A fitted model's guesses

With ML-r2SCAN, we obtain for Ga$_2$SnO$_4$F$_2$ (space group P-1) an estimated least direct gap with spin-orbit coupling of 2.94 eV.